ML-r2SCAN meta-GGA predicts that the Mg–Pt antisite pair in Pt$_{3}$Mg$_{7}$ (space group Im$\bar{3}$m, No. 229) (charge: 0) has a formation energy of a close antisite pair of 2.3 eV. ML-r2SCAN meta-GGA gives the V–Mg antisite pair in MgVRh (space group I4/mmm, No. 139) (charge: 0) a formation energy of a close antisite pair of 1.1 eV.